## non-crystalline Si-Sc-Mg-O-N (cation ratio Si:Sc:Mg = 73:17:10, N/(N+O) = 0.17)
ML-r²SCAN results
remark: a learned potential made the glass
formation energy: -2.67 eV per atom

## In1 S11 Zr7 (P3m1, trigonal)
ML-r²SCAN+rVV10 results
ħω_p: 2.02 eV